Within ML-r²SCAN, the (20-21) surface of HfSiNbC2N (P63mc) is found to have a surface energy σ of 2.1 J m⁻².